Surrogate-model predictions (not first-principles results):

[ML-r²SCAN] YbZr₈Mn₈Ir₂ (space group Pmmm, No. 47): estimated band gap = 0.00 eV
[ML-r²SCAN] Re (space group Im-3m, No. 229), dilute limit of Sr doping: heat of solution from its element = 5.37 eV